Machine-learning estimates, not calculations

crystal	functional	work of separation W_sep [J/m2]
P6/mmm HfB2(11-20)/Fm-3m ScS(100) stack	ML-predicted r2SCAN+rVV10	2.26